Rough figures, taken from calculations and perturbed at random

{"formula": "hafnium oxide", "sg": "Pca2_1", "case": "strontium-fluorine pair (Sr_{Hf}–F_{O})", "xc": "approximate HSE06", "remark": "the host may rearrange around F_O–Sr_Hf(+1)", "binding energy (positive if they attract) (F_O(+1) + Sr_Hf(0) → F_O–Sr_Hf(+1)) [eV]": 0.33}